Output of a DFT surrogate (not simulated directly).

ML-r2SCAN meta-GGA run on Au alloyed with Tl (T = 750 K) finished: segregation free energy at grain boundaries (ΔF_seg) = -0.4 eV
ML-r2SCAN meta-GGA run on W alloyed with Hg (T = 550 K) finished: segregation free energy at grain boundaries (ΔF_seg) = -1.8 eV
ML-r2SCAN meta-GGA run on Pd alloyed with Ga (T = 400 K) finished: segregation free energy at grain boundaries (ΔF_seg) = -0.3 eV
ML-r2SCAN meta-GGA run on Ag alloyed with Tl (T = 500 K) finished: segregation free energy at grain boundaries (ΔF_seg) = -0.3 eV
ML-r2SCAN meta-GGA run on Pd alloyed with S (T = 800 K) finished: segregation free energy at grain boundaries (ΔF_seg) = -1.0 eV
ML-r2SCAN meta-GGA run on Cu alloyed with Rh (T = 800 K) finished: segregation free energy at grain boundaries (ΔF_seg) = -0.1 eV
ML-r2SCAN meta-GGA run on As in Ru at 900 K finished: segregation free energy at grain boundaries (ΔF_seg) = -0.9 eV
ML-r2SCAN meta-GGA run on Al alloyed with Nb (T = 750 K) finished: segregation free energy at grain boundaries (ΔF_seg) = -0.4 eV
ML-r2SCAN meta-GGA run on Ag alloyed with Mg (T = 800 K) finished: segregation free energy at grain boundaries (ΔF_seg) = -0.1 eV
ML-r2SCAN meta-GGA run on Au alloyed with Cl (T = 900 K) finished: segregation free energy at grain boundaries (ΔF_seg) = -0.5 eV
ML-r2SCAN meta-GGA run on Re in Mo at 450 K finished: segregation free energy at grain boundaries (ΔF_seg) = -0.4 eV
ML-r2SCAN meta-GGA run on Cu alloyed with O (T = 650 K) finished: segregation free energy at grain boundaries (ΔF_seg) = -0.8 eV
ML-r2SCAN meta-GGA run on Al alloyed with La (T = 650 K) finished: segregation free energy at grain boundaries (ΔF_seg) = -1.8 eV
ML-r2SCAN meta-GGA run on Se in Rh at 550 K finished: segregation free energy at grain boundaries (ΔF_seg) = -1.1 eV
ML-r2SCAN meta-GGA run on Cu alloyed with Sb (T = 800 K) finished: segregation free energy at grain boundaries (ΔF_seg) = -0.7 eV
ML-r2SCAN meta-GGA run on Hg in Ni at 600 K finished: segregation free energy at grain boundaries (ΔF_seg) = -0.8 eV
ML-r2SCAN meta-GGA run on Ir alloyed with Mo (T = 850 K) finished: segregation free energy at grain boundaries (ΔF_seg) = -0.1 eV
ML-r2SCAN meta-GGA run on Mo alloyed with F (T = 900 K) finished: segregation free energy at grain boundaries (ΔF_seg) = -2.6 eV
ML-r2SCAN meta-GGA run on Co alloyed with Cd (T = 500 K) finished: segregation free energy at grain boundaries (ΔF_seg) = -0.7 eV
ML-r2SCAN meta-GGA run on Rh alloyed with La (T = 900 K) finished: segregation free energy at grain boundaries (ΔF_seg) = -1.8 eV
ML-r2SCAN meta-GGA run on Au in Cu at 650 K finished: segregation free energy at grain boundaries (ΔF_seg) = -0.3 eV
ML-r2SCAN meta-GGA run on Ru alloyed with Se (T = 600 K) finished: segregation free energy at grain boundaries (ΔF_seg) = -1.2 eV
ML-r2SCAN meta-GGA run on Ag alloyed with Li (T = 650 K) finished: segregation free energy at grain boundaries (ΔF_seg) = -0.1 eV
ML-r2SCAN meta-GGA run on Ag alloyed with Sn (T = 400 K) finished: segregation free energy at grain boundaries (ΔF_seg) = -0.2 eV
ML-r2SCAN meta-GGA run on Cu alloyed with Ba (T = 700 K) finished: segregation free energy at grain boundaries (ΔF_seg) = -2.3 eV
ML-r2SCAN meta-GGA run on Ru alloyed with Cr (T = 900 K) finished: segregation free energy at grain boundaries (ΔF_seg) = -0.2 eV
ML-r2SCAN meta-GGA run on Co alloyed with Se (T = 650 K) finished: segregation free energy at grain boundaries (ΔF_seg) = -0.8 eV
ML-r2SCAN meta-GGA run on Ti alloyed with Na (T = 600 K) finished: segregation free energy at grain boundaries (ΔF_seg) = -0.3 eV
ML-r2SCAN meta-GGA run on Ni alloyed with Ge (T = 700 K) finished: segregation free energy at grain boundaries (ΔF_seg) = -0.4 eV
ML-r2SCAN meta-GGA run on Ca in Ni at 650 K finished: segregation free energy at grain boundaries (ΔF_seg) = -1.6 eV
ML-r2SCAN meta-GGA run on Cu alloyed with Li (T = 750 K) finished: segregation free energy at grain boundaries (ΔF_seg) = -0.2 eV
ML-r2SCAN meta-GGA run on Ag alloyed with F (T = 650 K) finished: segregation free energy at grain boundaries (ΔF_seg) = -0.6 eV